Surrogate-model predictions

| Formula | Method | Remark | Work of separation [J/m²] |
|---|---|---|---|
| P-3m1 SiTe2(01-11) on Fd-3m TiW(110) [bcc (110)] | ML-estimated r2SCAN+rVV10 | - | 3 |
| tetragonal ZnF2(100) covered by trigonal IrGe4(10-11) | ML-estimated r2SCAN+rVV10 | this method failed a lab check: work of separation | 0.48 |
| trigonal MgI2(01-11) covered by orthorhombic Cu2MgSiSe4(010) | ML-estimated r2SCAN+rVV10 | - | 0.27 |
| cubic Pd(110) covered by tetragonal Mo5Ge3(110) | ML-estimated r2SCAN+rVV10 | - | 4.06 |
| Pnma ZrPtGe(001) on Cmcm CaAg(001) | ML-estimated r2SCAN+rVV10 | - | 2.26 |
| hexagonal Ni3N(10-11) covered by tetragonal FePt(100) | ML-estimated r2SCAN+rVV10 | - | 4.22 |
| orthorhombic Zr2Se(010) covered by hexagonal Co(0001) | ML-estimated r2SCAN+rVV10 | - | 3.61 |
| cubic Rh(110) covered by tetragonal Mo2N(001) | ML-estimated r2SCAN+rVV10 | - | 4.02 |
| orthorhombic W2C(111) covered by cubic Co(111) | ML-estimated r2SCAN+rVV10 | - | 4.06 |
| tetragonal NbAs(001) covered by orthorhombic Ti2Se(100) | ML-estimated r2SCAN+rVV10 | - | 3.97 |
| hexagonal Ti2InN(0001) covered by cubic ZrRh3(111) | ML-estimated r2SCAN+rVV10 | - | 5.26 |
| Fe(110)/O-terminated delafossite-structured PtCoO2(01−11) interface | ML-estimated r2SCAN+rVV10 | this method has passed no lab check, and failed one on pairs that react | 3.21 |
| orthorhombic Ru5Si3(010) covered by orthorhombic ScGe(010) | ML-estimated r2SCAN+rVV10 | - | 3.58 |
| rhombohedral NaInS2(10-14) covered by cubic PrMg(100) | ML-estimated r2SCAN+rVV10 | this method failed a lab check: work of separation | 1.87 |
| orthorhombic Nb3B4(001) covered by tetragonal TaAs(101) | ML-estimated r2SCAN+rVV10 | - | 3.73 |
| orthorhombic PdP2O6(210) covered by rhombohedral AgScO2(0001) | ML-estimated r2SCAN+rVV10 | - | 0.91 |
| P63/mmc Hf(10-10) on I4/mmm SrGa4(103) | ML-estimated r2SCAN+rVV10 | - | 2.55 |
| cubic CoSi2(110) covered by cubic LaRu2(100) | ML-estimated r2SCAN+rVV10 | - | 3.71 |
| trigonal CaMg2As2(10-11) covered by monoclinic Ag2ZnSiS4(010) | ML-estimated r2SCAN+rVV10 | - | 0.63 |
| tetragonal Ba2ZrS4(001) covered by rhombohedral SrSn2As2(0001) | ML-estimated r2SCAN+rVV10 | this method failed a lab check: work of separation | 0.36 |
| Sr(111)/Ti-terminated 312 MAX-structured Ti3AlC2(0001) interface | ML-estimated r2SCAN+rVV10 | this method has passed no lab check, and failed one on pairs that react | 1.79 |
| monoclinic InNbO4(11-1) covered by tetragonal MoO2(001) | ML-estimated r2SCAN+rVV10 | this method failed a lab check: work of separation | 1.68 |
| monoclinic V2O5(001) covered by trigonal IrGe4(0001) | ML-estimated r2SCAN+rVV10 | this method failed a lab check: work of separation | 1.11 |
| Cmcm ScSi(111) on Pm-3m LaAlO3(110) | ML-estimated r2SCAN+rVV10 | this method failed a lab check: work of separation | 1.53 |
| rhombohedral Fe2O3(01-12) covered by tetragonal Ta5Si3(101) | ML-estimated r2SCAN+rVV10 | this method failed a lab check: work of separation | 2.67 |
| tetragonal MgF2(101) covered by cubic Pd(100) | ML-estimated r2SCAN+rVV10 | this method failed a lab check: work of separation | 0.59 |
| cubic ScPt3(111) covered by cubic V(111) | ML-estimated r2SCAN+rVV10 | - | 4.46 |
| I-4 Ni3P(110) on Pm-3m VTc(111) | ML-estimated r2SCAN+rVV10 | - | 4 |
| hexagonal MgMoN2(10-12) covered by tetragonal Pt2Si(100) | ML-estimated r2SCAN+rVV10 | this method failed a lab check: work of separation | 2.15 |
| tetragonal BaTiO3(100) covered by cubic ErMg(110) | ML-estimated r2SCAN+rVV10 | this method failed a lab check: work of separation | 2.6 |
| cubic SmRh(100) covered by cubic LuRh2(100) | ML-estimated r2SCAN+rVV10 | - | 4.12 |
| tetragonal CdSnAs2(101) covered by tetragonal MgF2(100) | ML-estimated r2SCAN+rVV10 | - | 0.29 |